P-6m2 MoP(10-11) on P63mc GaN(10-10), fit 3
functional: ML-r2SCAN+rVV10 with HSE06 band edges
remark: this method failed a lab check
Ec − EF at the interface: 1.08 eV

ScCu on Si(111)
functional: ML-DFT-r2SCAN
interfacial energy: -0.55 J/m^2

a-Y0.9La0.1O0.91N0.39/GaN
functional: ML-r2SCAN with hybrid band edges
remark: a learned potential made the glass; this method failed a lab check
conduction band offset (Y0.9La0.1O0.91N0.39 relative to GaN): 0.76 eV

TiP on Ge(001)
functional: ML-DFT-r2SCAN
interfacial energy: 1.44 J/m^2

TiBeCs2O4 in F-43m, missing titanium atom, under the most favorable growth conditions for the defect
functional: ML-r2SCAN with HSE06 band edges
remark: further charges may be stable
formation energy with the Fermi level at midgap: 2.61 eV

WP2S in P-1
functional: ML-DFT-r2SCAN
ΔEf: -0.40 eV/atom

Cu2As/GaN(0001) metal-semiconductor junction
functional: ML-DFT-r2SCAN
interfacial energy: 1.24 J/m^2

V5Si3/GaAs(110) metal-semiconductor junction
functional: ML-r2SCAN with HSE06 band edges
remark: this method failed a lab check
Ec − EF at the interface: 0.50 eV

MgSrBaN2 in I4mm
functional: ML-DFT-r2SCAN
G: 27.5 GPa

amorphous Sb-Se-Ge (35 at.% Se and 27 at.% Ge, balance Sb)
functional: ML-r2SCAN+rVV10
remark: a learned potential made the glass
volumetric mass density: 5.34 g/cm^3

Fe(110) on YAlO3(010) (orthorhombic perovskite structure)
functional: ML-r2SCAN+rVV10 with HSE06 band edges
Ec − EF at the interface: 3.74 eV

LaN(100) grown on PbSe(110)
functional: ML-r2SCAN+rVV10
remark: this method failed a lab check
interface separation energy: 0.73 J/m^2

Ir2Rh6V in C2/m
functional: ML-DFT-PBEsol
bulk resistivity at room temperature: 19.8 μΩ-cm

Cu3InCa2Te5 in I-42d, platinum-for-copper substitution, under the most favorable growth conditions for the defect
functional: ML-r2SCAN+rVV10 with HSE06 band edges
remark: further charges may be stable
formation energy with the Fermi level at midgap: 1.51 eV

PtIrSi2 in Pmc21
functional: ML-DFT-r2SCAN
free-carrier plasma frequency: 3.98 eV

Zr3In4S12 in P4/nbm, temperature: 300
functional: ML-DFT-r2SCAN
isotope-pure κph at T = 300 K, averaged over directions (BTE, r2SCAN): 1.62 W m⁻¹ K⁻¹